# Neural-network predictions for possibly hypothetical materials

Crystal, Symmetry, System, Functional, Remark, Result
Si(100)/BaMgF₄(010), -, -, ML-r2SCAN+rVV10 with HSE06 band edges, -, valence band step from BaMgF₄ to Si 6.25 eV
NaCu₂Bi₇Sb₂, No. 156, -, ML-r2SCAN+rVV10, -, enthalpy of formation 0.00 eV/atom
Ta₂Co/ZnS(001) interface, -, -, ML-r2SCAN with HSE06 band edges, this method failed a lab check, ΦBn 1.20 eV
largely disordered LaV on a HfO₂ substrate, -, -, ML-r2SCAN, a learned potential made the glass, W_sep (unrelaxed) 3.57 J/m^2
YGa₃N₄, No. 38, -, ML-r2SCAN, -, total (electronic + ionic) dielectric constant 12.5
bilayer InAsS₄, -, -, ML-r2SCAN+rVV10, this method failed a lab check, interfacial work of separation 0.249 J/m^2
Mg₂ZrO₄, No. 227, -, ML-PBEsol, -, predicted electronic band gap 4.69 eV
P₂O₃, No. 150, (101̄0) facet, ML-r2SCAN+rVV10, -, ionization potential 6.17 eV
Ca2SrMoO6, R3, -, ML-HSE06, without LO-TO splitting, maximum zone-center phonon frequency (no LO-TO splitting) 784 cm-1
"In₀.₀₆₂₅Al₀.₉₃₇₅N/Al₀.₃₁₂₅Ga₀.₆₈₇₅N, strained to Al₀.₁₈₇₅Ga₀.₈₁₂₅N (0001)", -, -, ML-HSE06+SOC, this method failed a lab check, conduction band step from In₀.₀₆₂₅Al₀.₉₃₇₅N to Al₀.₃₁₂₅Ga₀.₆₈₇₅N -0.63 eV
W₂GeC, No. 194, -, ML-r2SCAN, -, predicted electronic band gap 0.00 eV
SrGaAlSiO6, R3m, -, ML-r2SCAN, -, bulk modulus K 149 GPa
NaI(100)/Ca₅P₃O₁₂F(112̄0), -, -, ML-r2SCAN+rVV10 with HSE06 band edges, -, valence band step from Ca₅P₃O₁₂F to NaI 1.89 eV
amorphous Al45Sr24Si18Y13 oxide, -, -, ML-HSE06, a learned potential made the glass, predicted band gap (tail states included) 5.21 eV
LiAuO₂, No. 141, (001) facet, ML-r2SCAN+U+rVV10, -, ionization potential 5.81 eV
"Fm-3m Au(111) on Fd-3m NdPt2(111), fit 3", -, -, ML-r2SCAN+rVV10, this method failed a lab check, separation work 3.08 J/m^2
In₃GeLa₆, No. 8, (010) facet, ML-r2SCAN, -, vacuum work function 3.13 eV
"Sr₀.₅Pb₀.₅SnO₃/BiGaO₃, strained to SrTiO₃ (001)", -, -, an ML model of a dielectric-dependent hybrid+SOC, this method failed a lab check, conduction band step from Sr₀.₅Pb₀.₅SnO₃ to BiGaO₃ 0.07 eV
Mo alloyed with Ba (T = 700 K), -, -, ML-r2SCAN, -, Gibbs free energy of grain boundary segregation -2.53 eV
Cr₃C, No. 62, "vacancy-mediated carbon self-diffusion, path: the easiest", ML-r2SCAN on a learned potential's paths, -, activation barrier for hopping 1.78 eV
MgCd₇Ni₂₄Te₃₁S, No. 160, -, ML-HSEsol, -, predicted electronic band gap 0.11 eV
NiAl(110) on W2B(101) (CuAl2 structure), -, -, ML-r2SCAN+rVV10, this method failed a lab check, ideal work of separation (W_sep) 4.05 J/m^2
Sr₁₀Mg₃Al₂In₆, No. 51, "In–Mg exchange defect, charge: 0", ML-r2SCAN, -, energy cost of swapping two nearby atoms 0.24 eV
WO₃(001) with a Zn(0001) overlayer, -, -, ML-r2SCAN+rVV10, this method failed a lab check, ideal work of separation (W_sep) 0.57 J/m^2
a-Te₃₄.₉Ba₂.₆O₄₂.₅N₂₀, -, -, ML-r2SCAN+rVV10, a learned potential made the glass, formation energy per atom (E_form) -0.87 eV/atom
KTaW₆S₁₄, No. 174, "(123̄0) facet, from the bulk band edges", ML-HSE06, -, ionization potential 5.29 eV
NaIr₂₈Zn₂₂Ga₅, No. 12, (001) facet, ML-RPBE, -, CO adsorption energy (RPBE) -2.01 eV
CsLuTmCeTe2, P4mm, -, ML-r2SCAN, -, shear elastic modulus 20.1 GPa
HfNb₂Fe₆In₃, No. 71, -, ML-r2SCAN, -, shear elastic modulus 67 GPa
bilayer MgAl₂Te₄, -, -, ML-r2SCAN+rVV10, this method failed a lab check, interfacial work of separation 0.226 J/m^2
"β-Al₀.₇₅In₀.₂₅GaO₃/β-AlGaO₃, strained to β-Al₁.₂₅Ga₀.₇₅O₃ (010)", -, -, an ML model of a dielectric-dependent hybrid+SOC, this method failed a lab check, conduction band step from β-Al₀.₇₅In₀.₂₅GaO₃ to β-AlGaO₃ 0.69 eV
P4/mmm MnAl(201) on Pm-3m BaZrO3(100), -, -, ML-r2SCAN+rVV10 with HSE06 band edges, this method failed a lab check, ΦBn 1.01 eV